Surrogate-model predictions

With surrogate r²SCAN+rVV10, we obtain for Fm-3m Cu(110) on Cmcm CaAg(001) an ideal work of separation of 2.26 J/m².
With surrogate r²SCAN+rVV10, we obtain for Sc(0001) on GeO2(0001) (quartz structure) (remark: this method failed a lab check: a work of adhesion's change between two substrates) an ideal work of separation of 3.59 J/m².